Rough figures, taken from calculations and perturbed at random

Crystal & Symmetry & System & Method & Remark & Result \\
\hline
α-Al$_{2}$O$_{3}$ & R$\bar{3}$c, rhombohedral & C on the Al site next to Ca on the Al site & approximate hybrid DFT (HSE06) & - & charge-state transition level (-3/-2) under the CBM 1.53 eV \\
HfZrO4 & Pc & N on O's site next to Y on Hf's site, an ordered alloy & approximate hybrid DFT (HSE06) & the host may rearrange around N_O–Y_Hf(+4); N_O–Y_Hf(+4) may not be converged & charge-state transition level (+3/+4) under the CBM 4.16 eV \\